Task: estimate the ML-r2SCAN+rVV10 result for SrAl2As2 (P63/mmc, #194).
Answer: cohesive energy (E_coh) 3.94 eV/atom